# Properties predicted by machine learning for real and hypothetical materials (not calculations)

ML-HSE06 + spin-orbit coupling run on Cd0.4375Mg0.5625S0.4375Se0.5625/Hg0.125Zn0.5625Cd0.1875Mg0.125Se heterostructure grown on GaAs0.5Sb0.5(110) (remark: this method failed a lab check) finished: valence band lineup (Cd0.4375Mg0.5625S0.4375Se0.5625 measured from Hg0.125Zn0.5625Cd0.1875Mg0.125Se) = -0.63 eV
ML-HSE06 + spin-orbit coupling run on Si1−xGex (x = 0.71875)/Ge1−xSnx (x = 0.125) heterostructure grown on Si0.75Ge0.25(001) (remark: this method failed a lab check) finished: valence band lineup (Si0.28125Ge0.71875 measured from Ge0.875Sn0.125) = -0.56 eV